Machine-learning estimates, not calculations

β-Si3N4 (space group P63/m), Ag on Si's site next to P on Si's site
functional: ML-predicted HSE06
remark: shallow levels aren't counted
transition level above valence band (+1/0): 0.46 eV

sphalerite (zinc(II) sulfide), $\mathrm{Y_{Zn}}$–$\mathrm{V_{S}}$
functional: ML-estimated HSE06
remark: shallow levels aren't counted
transition level above valence band (0/-1): 2.5 eV

o-hafnium dioxide (space group #29), $\mathrm{S_{O}}$–$\mathrm{Cr_{i}}$
functional: ML-predicted HSE06
remark: shallow levels aren't counted
transition level above valence band (+7/+6): 0.77 eV

zinc(II) selenide (ZnSe), $\mathrm{Ge_{Zn}}$–$\mathrm{Ge_{Zn}}$
functional: ML-estimated HSE06
remark: shallow levels aren't counted
transition level above valence band (+2/0): 1.46 eV